# Surrogate-model predictions for possibly hypothetical materials (not simulated directly)

## Ni13Sn6Pt12 (space group #12)
ML-r2SCAN meta-GGA results
reflectance (550 nm): 59.0 %

## BaRhZnSn (space group #160)
ML-r2SCAN meta-GGA results
interband ε2 (3 eV): 6.16

## film of ZnF2(110) (P42/mnm) on SrZrN2(10-14) (R-3m)
ML-r2SCAN+rVV10 results
interface dipole: 2.09 eV

## YBTe3 (space group Ama2)
ML-r2SCAN+rVV10 and r2SCAN results
hole Frohlich coupling: 0.60